Predictions of a model fitted to DFT for known or invented materials (not calculations)

Calculations on Y₂CuSb₄ (P4̄m2) with ML-r²SCAN+rVV10 yield a predicted band gap of 0.00 eV.
With ML-r2SCAN meta-GGA, we obtain for the (10-10) surface of Sc5Se3 (P63/mcm) a work function Φ of 3.36 eV.
With an ML model of a dielectric-dependent hybrid with spin–orbit coupling, we obtain for a lanthanum gallate/La₀.₅Bi₀.₅Al₀.₂₅Sc₀.₇₅O₃ heterostructure, pseudomorphic on Ba₀.₅Sr₀.₅TiO₃(001) (remark: this method failed a lab check) a barrier height for electrons going from LaGaO₃ to La₀.₅Bi₀.₅Al₀.₂₅Sc₀.₇₅O₃ of -0.93 eV.
Calculations on O and B on each other's sites in SnBi4B7O20 (Pa-3) (charge: 0) with ML-r2SCAN meta-GGA yield a site-exchange energy for two neighboring atoms of 5.42 eV.
Calculations on CsRbBa₂Hf₂Ta₂O₁₂ (Amm2) with ML-HSE06 hybrid DFT yield an ε∞ of 3.96.
With ML-r2SCAN meta-GGA, we obtain for Ru₂RhPt₅ (Amm2) a ΔHf of 0.00 eV/atom.
With ML-r2SCAN meta-GGA, we obtain for AlGaSb₂(001) contacted by niobium-tin an interfacial energy γ of 0.73 J/m².
Calculations on V₂SiSe₄ (Pnma) with ML-r2SCAN meta-GGA yield a predicted band gap of 0.93 eV.
With ML-DD-RSH-CAM, we obtain for F_Se in calcium monoselenide (Fm3̄m) (remark: further charges may be stable) a (0/−) CTL above the VBM of 3.67 eV.
With ML-r2SCAN meta-GGA, we obtain for the caesium nitrate (101̄4) surface (R3̄c) an ionization potential (IP) of 5.75 eV.
Calculations on a Cd₀.₉₃₇₅Zn₀.₀₆₂₅Se/Al₀.₃₇₅Ga₀.₆₂₅As₀.₁₂₅Sb₀.₈₇₅ heterostructure, pseudomorphic on In₀.₁₂₅Al₀.₈₇₅Sb(001) with ML-HSE06 with spin–orbit coupling (remark: this method failed a lab check) yield a barrier height for holes going from Zn₀.₀₆₂₅Cd₀.₉₃₇₅Se to Al₀.₃₇₅Ga₀.₆₂₅As₀.₁₂₅Sb₀.₈₇₅ of -1.23 eV.
With ML-r²SCAN+rVV10, we obtain for Te₀.₄₃Se₀.₃₅Ge₀.₁₃Ga₀.₀₉ glass (remark: a learned potential made the glass) a volumetric mass density of 5.01 g/cm^3.
With ML-r2SCAN meta-GGA, we obtain for Fe₁₀Ge₂O₁₉ (Cccm) a low-frequency dielectric constant of 15.8.
With ML-r²SCAN with HSE06's shift, we obtain for hafnium silicon aluminum oxynitride glass (Hf₀.₇₁Si₀.₂₁Al₀.₀₈O₁.₃₅₄N₀.₄₀₄) (remark: a learned potential made the glass; this method failed a lab check) a predicted E_Tauc of 4.16 eV.
With ML-r²SCAN+rVV10, we obtain for Si₀.₄₈Al₀.₃₄Zn₀.₁₈Ox glass (remark: a learned potential made the glass) an E of 85 GPa.
Calculations on O-terminated diamond(111) contacted by trichromium silicide with ML-r2SCAN meta-GGA yield an interfacial energy γ of -3.74 J/m².
With ML-r²SCAN+rVV10, we obtain for the yttrium disilicate (111)/gold(001) interface (remark: this method failed a lab check) an interfacial cleavage energy of 0.70 J/m².
Calculations on the Hf₁₂N₁₃ (011̄) surface (P1̄) with ML-r2SCAN meta-GGA yield a work function Φ of 2.05 eV.
Calculations on neutral Va_S in La₂AgInS₅ (Cmc2₁) (S-rich growth conditions) with ML-r2SCAN meta-GGA yield a defect formation energy of 1.96 eV.
Calculations on a film of body-centered cubic lithium(110) on orthorhombic nickel monosilicide (111) with ML-r²SCAN+rVV10 (remark: this method failed a lab check) yield a work of separation (WoS) of 2.44 J/m².
With ML-r2SCAN meta-GGA, we obtain for gallium arsenide (110) contacted by Sc₃CoC₄ an interfacial energy γ of -0.06 J/m².
With ML-HSE06 hybrid DFT, we obtain for the BaZn₂P₂ (101̄2) surface (P3̄m1) (from the bulk band edges) an ionization potential (IP) of 3.86 eV.
Calculations on the 1T-iridium ditelluride (0001) surface with ML-RPBE yield a ΔE_H (RPBE) of 0.34 eV.
With ML-r2SCAN meta-GGA, we obtain for RhTe on Si(111), with segregated In an interfacial energy γ of -0.38 J/m².
With ML-r²SCAN, from the Fermi surface, we obtain for Y₄AlTe (Pnma) an average plasma frequency ωp of 1.62 eV.
With ML-GW (G0W0 from r²SCAN), we obtain for La4Zr3O12 (P-1) a predicted band gap of 6.04 eV.
With ML-r2SCAN meta-GGA, we obtain for an Ag₃Cr/hafnium oxide gate stack, interfacial oxygen 4.5 nm⁻² (remark: a learned potential made the glass) an ideal work of separation with unrelaxed surfaces of 2.80 J/m².
Calculations on Ti₂Mn₃AlV₂Co₁₄ (P312) with ML-r2SCAN meta-GGA yield an intrinsic resistivity at 300 K of 51 micro-ohm cm.
Calculations on K₅RbSi₁₂H₁₂C₉O₃₂ (P1) with ML-r²SCAN+rVV10 yield a predicted band gap of 4.46 eV.
Calculations on the B-terminated tantalum diboride (0001)/yttrium(0001) interface with ML-r²SCAN+rVV10 (remark: this method failed a lab check) yield an interfacial cleavage energy of 4.64 J/m².
Calculations on neutral Va_O in Ti₄CO (I4̄m2) (O-rich growth conditions) with ML-r2SCAN meta-GGA yield a defect formation energy of 6.19 eV.
Calculations on neutral Va_Nb in NbCoRuIn (Immm) (Nb-rich growth conditions) with ML-r2SCAN meta-GGA yield a defect formation energy of 2.42 eV.